{"formula": "Y₂CrAgGeS₇", "sg": "P2₁, no. 4", "xc": "ML-DFT (r2SCAN)", "largest longitudinal d [pC/N]": 10}
{"formula": "MgW₂O₆", "sg": "Pmn2₁, no. 31", "xc": "ML-r2SCAN+U and HSE06", "largest longitudinal d [pC/N]": 19}
{"formula": "SrLi2SiBa2S2", "sg": "C2", "xc": "ML-DFT (r2SCAN)", "largest longitudinal d [pC/N]": 5}
{"formula": "SrCu(SeO₃)₂", "sg": "Pmn2₁, no. 31", "xc": "ML-r2SCAN and HSE06", "largest longitudinal d [pC/N]": 5}
{"formula": "Mg₄MnS₄Se", "sg": "I4̄, no. 82", "xc": "ML-r2SCAN+rVV10 and HSE06", "largest longitudinal d [pC/N]": 6}
{"formula": "Ag₂CdGeTe₂S₂", "sg": "C2, no. 5", "xc": "ML-r2SCAN+rVV10 and r2SCAN", "largest longitudinal d [pC/N]": 7}
{"formula": "La₃AgGeSe₇", "sg": "P6₃, no. 173", "xc": "ML-DFT (r2SCAN)", "largest longitudinal d [pC/N]": 11}
{"formula": "In₄N₃P", "sg": "Pmm2, no. 25", "xc": "ML-r2SCAN+rVV10 and r2SCAN", "largest longitudinal d [pC/N]": 3}